Property summary for HZnVO4: ML-estimated static dielectric constant, 8.9.